crystal  space group  theory  interband ε2 (1.25 eV)
SrYPtGe$_3$  No. 69  ML-r2SCAN  15.6
Y$_5$Cu$_4$Mg  No. 123  ML-r2SCAN  14.9
Mg2Pd3Cu4Sn  P-4m2  ML-r2SCAN  19.3
ScTaZn$_4$  No. 119  ML-r2SCAN  25.7
Co4MoRu  P4/mmm  ML-r2SCAN  47.3
PdFeTe$_4$  No. 10  ML-r²SCAN+rVV10  33.6
B3Zr5N2  Ibam  ML-r2SCAN  21.8
Zr6PdGa2  P-62m  ML-r2SCAN  23.7
SrRu$_2$TlGa$_4$  No. 166  ML-r2SCAN  23.2
ScFeCrB$_2$  No. 119  ML-r2SCAN  32.5
Sc11Ru4Al9  P1  ML-r2SCAN  31.2
Nb$_2$Zn$_2$In$_2$B$_2$Ir$_3$  No. 12  ML-r2SCAN  23.7
Zr$_2$TaAlB$_8$  No. 191  ML-r2SCAN  29.2
Sr$_{12}$Bi$_6$PSeN$_4$  No. 160  ML-r²SCAN+rVV10  1.92
Sr$_6$ZnAg$_2$  No. 12  ML-r2SCAN  17.1
Ga2La3Al5Si5  P-6m2  ML-r2SCAN  43.7
GeTaS3  P21  ML-r²SCAN+rVV10  3.20
Ag$_3$O  No. 11  ML-r2SCAN  8.2
Zr$_6$TiSi$_8$Rh$_{17}$  No. 81  ML-r2SCAN  28.6
Sr$_2$HgSb$_4$Pd  No. 187  ML-r²SCAN+rVV10  17.0
Zr2GaAl2  I212121  ML-r2SCAN  24.1
DyVRh$_2$  No. 123  ML-r2SCAN  36.1
SrBeSb$_2$  No. 139  ML-r²SCAN+rVV10  4.30
Ca3ScTe2F9  P-3m1  ML-r2SCAN  0.104